According to ML-r2SCAN+rVV10, Ca3P2 in P-3m1 has a mh* along c of 0.151 m₀.
According to ML-r2SCAN+rVV10, PbSrBr4 in P2/c, no. 13 has a ρ of 4.79 g cm⁻³.
At the ML-r2SCAN+rVV10 with HSE06 band edges level, a CuAl(11-2) contact on Cu3AsS4(010) (remark: this method failed a lab check) shows a p-type Schottky barrier height of 0.52 eV.
At the ML-r2SCAN shifted to the HSE06 gap level, MgLi2F4 in Pbam, no. 55 shows an estimated onset–gap separation (E_onset − E_gap) of 0.111 eV.
According to ML-r2SCAN+rVV10, LaOF(101) on a ZnAs(001) substrate has a shortest distance across the interface of 1.95 Å.
According to ML-r²SCAN, Pd6Sb2As in P-62m, no. 189 has a negative of the ratio of the real to the imaginary part of the permittivity at 633 nm of 0.22.
According to ML-r²SCAN, Ga2Ag2Ba in P-43n, no. 218 (remark: probably metallic, and in good metals electrons carry most of the heat) has a minimum lattice thermal conductivity of 0.432 W/mK.
According to ML-r2SCAN+rVV10 and r2SCAN, Rh2AlBa5O11 in Pnma, no. 62 has a polaronic binding energy of a conduction electron of 144 meV.
According to ML-r2SCAN+rVV10, FeMnS2 in P-4m2, no. 115 has a volume dependence of the magnetic moment, ∂ln m/∂ln V of 0.31.
At the ML-r²SCAN level, Ti16O15 in R-3m, no. 166 shows a net magnetization of 0.001 Bohr magnetons per atom.
At the ML-r²SCAN level, AuCuCoIn8 in P6/mmm, no. 191 shows a bandwidth of hyperbolic dispersion of 0.000 eV.
At the ML-r2SCAN+rVV10 level, P4/mcc TaTe4(100) on P4132 Nb3Al2C(100) shows a Φ(film) − Φ(substrate) of 0.87 eV.